Rough figures, taken from calculations and perturbed at random

Formula & Symmetry & Case & Theory & Remark & Result \\
\hline
α-Al2O3 & - & C on O's site next to Ca on Al's site & approximate HSE06 & - & binding energy for C_O(+2) + Ca_Al(-1) → C_O–Ca_Al(+1) 2.47 eV \\
baddeleyite-type HfO2 & - & Lu on Hf's site next to Y on Hf's site & approximate HSE06 & - & binding energy for all-neutral constituents 1.29 eV \\
tetragonal SrTiO3 & - & complex of fluorine in place of one oxygen atom and a missing titanium atom & approximate HSE06 & sensitive to the host's soft mode; the perfect host can distort, which the reference lacks; F_O–v_Ti can rearrange into a lower defect; v_Ti can rearrange into a lower defect & energy lowering upon pairing, F_O(+1) + v_Ti(-4) → F_O–v_Ti(-3) 0.61 eV \\
4H-SiC & - & C on Si's site next to S on C's site & approximate HSE06 & C_Si–S_C can rearrange into a lower defect & binding energy for C_Si(0) + S_C(0) → C_Si–S_C(0) 2.06 eV \\
diamond-cubic Ge & Fd-3m & As on Ge's site next to interstitial O & approximate HSE06 & - & binding energy (positive if they attract) (Fermi level at the valence band's top) 0.4 eV \\
monoclinic ZrO2 & - & complex of a Ga_Zr substitution and substitutional Sr on the Zr sublattice & approximate HSE06 & - & reaction energy gain for Ga_Zr(-1) + Sr_Zr(-2) → Ga_Zr–Sr_Zr(-3) 0.13 eV \\
wurtzite GaN & P63mc & P on the N sublattice adjacent to one P atom in place of a host N atom & approximate HSE06 & - & equilibrium binding energy at the conduction band's bottom 0.01 eV \\
β-Si3N4 & - & B at a site normally held by Si directly beside a single Mg atom replacing Si & approximate HSE06 & the host may rearrange around B_Si–Mg_Si(+1) & defect-pair binding energy for B_Si(0) + Mg_Si(0) + h⁺ → B_Si–Mg_Si(+1) 0.97 eV \\
HfZrO4 & Pc & Ti on Hf's site next to Y on Zr's site, an ordered alloy & approximate HSE06 & - & binding energy (positive if they attract) (Ti_Hf(0) + Y_Zr(0) → Ti_Hf–Y_Zr(0)) 0.53 eV \\